Estimated by a model fitted to DFT

Task: estimate the estimated HSE06 result for the first-neighbour pair formed by interstitial Mn and the Pt-on-Si substitution in diamond cubic Si (Fd-3m).
Answer: binding energy (positive if they attract) (Pt_Si(-1) + Mn_i(+1) → Pt_Si–Mn_i(0)) 1.45 eV

Q: What does surrogate HSE06 give for S on O's site next to interstitial Li in alpha-SnO (P4/nmm)?
A: The neutral complex dissociation energy is 0.12 eV.

Q: What does ML-predicted HSE06 give for titanium replacing a hafnium atom beside a lithium atom occupying a hafnium site in monoclinic HfO2?
A: The fixed-charge binding energy for Li_Hf(+1) + Ti_Hf(0) → Li_Hf–Ti_Hf(+1) is 0.29 eV.

Task: estimate the ML-predicted HSE06 result for the Ga_N-P_N complex in wurtzite AlN.
Answer: binding energy for all-neutral constituents 0.58 eV

Task: estimate the surrogate HSE06 result for a K interstitial beside Se in place of one O atom in monoclinic ZrO2.
Answer: equilibrium binding energy at the host's own trapped hole's level -0.33 eV

Q: What does estimated HSE06 give for Zr substituting for Al next to one Ba atom in place of a host Al atom in α-Al2O3 (remark: shallow levels aren't counted)?
A: The thermodynamic charge transition level (+1/0) from the valence band is 1.19 eV.

Task: estimate the surrogate HSE06 result for a complex of P at a Zn site and S at an O site in wurtzite ZnO (P63mc) (remark: shallow levels aren't counted).
Answer: transition level above valence band (+3/+1) 1.6 eV

Task: estimate the estimated HSE06 result for a nearest-neighbor pair of an oxygen interstitial and beryllium on the indium site in bixbyite In2O3 (remark: shallow levels aren't counted).
Answer: position of the +1/0 level above the VBM 1.37 eV